Neural-network predictions for known or invented materials (not simulated directly)

1. AgBiCa$_2$S$_4$ [Fmm2, #42], substitutional manganese on the calcium site (MnCa): ML-HSE06 (remark: further charges may be stable) (0/+1) charge transition level above the VBM 0.01 eV
2. amorphous Si$_{0.75}$Ca$_{0.17}$B$_{0.08}$O$_{0.876}$N$_{0.609}$: ML-r2SCAN+rVV10 (remark: a learned potential made the glass) formation energy per atom -2.18 eV per atom
3. amorphous 35.8Bi$_2$O$_3$-50.7ZrO$_2$-13.4Ga$_2$O$_3$ (mol%): ML-r2SCAN+rVV10 (remark: a learned potential made the glass) material density 7.02 g cm⁻³
4. amorphous Hf66Ba34 oxide: ML-r2SCAN+rVV10 (remark: a learned potential made the glass) Young's modulus E 84 GPa
5. Pt$_3$Pd/amorphous hafnium oxide interface, with 4.5 interfacial O atoms per nm²: ML-r²SCAN (remark: a learned potential made the glass; this method failed a lab check) EWF 6.02 eV
6. La4TaV3O16 [P4/mbm]: ML-r2SCAN, quasi-harmonic to first order r²SCAN orientation-averaged coefficient of linear thermal expansion at 300 K 5.5 10⁻⁶/K
7. amorphous La51Al35Ti14 oxide: ML-r2SCAN with HSE06's shift (remark: a learned potential made the glass; this method failed a lab check) estimated Tauc optical gap 4.82 eV
8. cubic barium fluoride (110)/rhombohedral bismuth ferrite (11$\bar{2}$0): ML-r2SCAN+rVV10 with HSE06 band edges barrier height for holes going from BaF$_2$ to BiFeO$_3$ -2.93 eV
9. InGaAs (In fraction 0.6875)/InAlAs (In fraction 0.4375) heterojunction on a (001) GaSb substrate: ML-HSE06 + spin-orbit coupling (remark: this method failed a lab check) barrier height for electrons going from In$_{0.6875}$Ga$_{0.3125}$As to In$_{0.4375}$Al$_{0.5625}$As 0.69 eV
10. a-SiO$_2$/a-HfO$_2$ interface with Po–P oxide interlayer (cation ratio 50:50): ML-r²SCAN (remark: a learned potential made the glass; this method failed a lab check; the HfO2 is largely crystalline) V$_{th}$ shift -1.024 V
11. amorphous Si$_{32}$Se$_{41}$S$_{27}$: ML-r2SCAN+rVV10 (remark: a learned potential made the glass) material density 2.74 g cm⁻³
12. amorphous Si70Ba30 oxynitride with 11% N: ML-r²SCAN (remark: a learned potential made the glass) ε(0) 8.4
13. NiAl(110) on KCl(001) (rock salt structure): ML-r2SCAN+rVV10 (remark: this method failed a lab check) work of separation W$_{sep}$ 0.26 J/m2
14. CaNiO$_8$Pd$_3$ [R$\bar{3}$m, #166], (0001)-oriented surface: ML-r²SCAN DFT-r2SCAN adsorption energy of atomic hydrogen -0.92 eV
15. BaMg2Au [Cmcm]: ML-r²SCAN G 18.3 GPa
16. a-SiO$_2$/a-HfO$_2$ interface with Sn–Gd oxide interlayer (cation ratio 75:25): ML-r²SCAN (remark: a learned potential made the glass; this method failed a lab check; the HfO2 is largely crystalline) V$_{th}$ shift -0.120 V